Surrogate-model predictions

* RuAl(110)/MgWO4(−111) (wolframite type): estimated r2SCAN+rVV10 (remark: this method failed a lab check: a work of adhesion's change between two substrates) work of separation W_sep 1.24 J/m^2
* Nb(110) deposited on Au(100): estimated r2SCAN+rVV10 work of separation W_sep 3.91 J/m^2